Estimated by a model fitted to DFT

## C2/c GdNbO4(110) on R-3m CdCl2(0001)
estimated r2SCAN+rVV10 results
work of separation per unit area: 0.4 J/m2

## Fd-3m ZnGa2O4(110) on Fm-3m K2Te(110)
estimated r2SCAN+rVV10 results
work of separation per unit area: 0.9 J/m2

## NiAl(110) coating on IrO2(110)
estimated r2SCAN+rVV10 results
remark: this method has passed no lab check, and failed one on pairs that react
interface separation energy: 3.1 J/m2

## Sc2C(0001) covered by Nb2Se(001)
estimated r2SCAN+rVV10 results
work of separation per unit area: 2.2 J/m2

## B6P(01-12) covered by BaSnO3(110)
estimated r2SCAN+rVV10 results
work of separation per unit area: 2.9 J/m2

## PrPt2(110) covered by FePd(001)
estimated r2SCAN+rVV10 results
work of separation per unit area: 3.6 J/m2

## Pm-3m YbPd(111) on I4/mmm ZrAl3(001)
estimated r2SCAN+rVV10 results
work of separation per unit area: 3.4 J/m2

## SrSb2O6(11-20) covered by Nb5N6(0001)
estimated r2SCAN+rVV10 results
remark: this method failed a lab check: work of separation
work of separation per unit area: 3.1 J/m2